Co₂ZnSe₄ [Fd3̄m]; ML-r2SCAN, quasi-harmonic to first order; direction-averaged linear expansion coefficient αL(300 K) computed with the r2SCAN functional: 9.1 10⁻⁶/K